Estimates, from a fitted model

For each compound: ML-estimated thermal conductivity [W m⁻¹ K⁻¹]; ML-estimated incompressibility [gigapascals]; ML-estimated coefficient of linear thermal expansion [10⁻⁶ K⁻¹]; ML-estimated formation energy [eV/atom]
SmPH5CO7 | 1.22 41 19.5 -1.89
Al2 Br2 O5 Sr3 | 2.13 74 14.3 -3.18
As2 Ba1 Mg2 | 4.95 45 13.3 -1.09
In1 Nb1 Pd1 | 7.0 150 9.0 -0.35
Co4 Nd1 Sb12 | 3.65 90 11.6 -0.27
YbMg2As1.6Sb0.4 | 2.71 53 13.1 -1.02
Ba1 Hf1 Se3 | 0.87 62 12.7 -1.88
Bi2 Cd6 Ge4 Hg3 Te16 | 0.491 32 13.2 -0.29
B1 Cs1 F7 Ga1 | 1.30 20 26.3 -3.09
B3 Ba1 Na1 S6 | 1.31 20 17.9 -1.05
O6 Pd1 Ta2 | 7.0 210 4.2 -2.54
Ge1 Hg1 K2 Se4 | 0.62 21 29.7 -0.81
Er2Yb2Gd2Si6O21 (C2/m) | 3.88 150 3.6 -3.53
Lu1.94Rh0.06O3 | 7.9 160 7.7 -3.83
Cd2 Pd1 S9 Sc4 | 2.44 80 9.2 -1.57
Mn1 Se3 | 1.82 38 18.5 -0.48
Hf0.151Zr0.8559Se2 | 4.01 36 13.7 -1.50
Sn0.9Pb0.1O2 | 43.9 200 4.0 -1.88
CuSb2Se3 | 1.26 35 13.8 -0.26
BeAl1.99Cr0.01O4 | 31.2 250 7.5 -3.43
Al1 Pt3 Te2 (P6_3/mmc) | 13.0 100 10.7 -0.55
Ti5.008Si2.352Ni0.064Al0.576 | 9.6 130 10.5 -0.72
As1 Ge1 P1 Zn1 | 9.7 75 7.1 -0.25
Co1 P1 Zr1 | 9.6 190 9.0 -1.19